Machine-learning estimates, not calculations

We ran surrogate HSE on the complex formed by the Cl interstitial and the Li interstitial in 4H-SiC (space group P6₃mc, hexagonal) and found that its binding energy (positive if they attract) (Cl_i(+1) + Li_i(+1) → Cl_i–Li_i(+2)) is 0.18 eV.
We ran estimated r²SCAN on interstitial Fe (Feᵢ) diffusion in Al₂O₃ (aluminum oxide) (space group R3̄c, rhombohedral) (corundum, neutral) and found that its migration barrier is 2.16 eV.
We ran estimated r²SCAN on vacancy-mediated Co diffusion on the Si sublattice in Si (space group Fd3̄m, cubic) (diamond-cubic, +1 charge state) and found that its migration barrier is 1.37 eV.
We ran surrogate HSE on La on Ga's site next to P on N's site in wurtzite GaN (space group P63mc) and found that its binding energy (positive if they attract) (Fermi level at the conduction band's bottom) is -0.38 eV.
When the complex formed by As on the O site and the Cr interstitial in hexagonal La₂O₃ is calculated with ML-HSE, the binding energy (positive if they attract) (Fermi level at mid-gap) is 1.26 eV.
When the complex formed by Lu on the Hf site and the Na interstitial in baddeleyite-type HfO₂ is calculated with estimated HSE, the binding energy (positive if they attract) (between neutral defects) is 5.35 eV.